RT ML-estimated forbidden gap of K2Ga3AgSe3.6S2.4: 2.21 electron volts

RT ML-estimated melting point of CsRh: 1063 K

RT ML-estimated average volume per atom of Cr2NbSb6: 22.2 Å³/atom

RT ML-estimated average volume per atom of MnYO2F (space group #139): 12.51 Å³/atom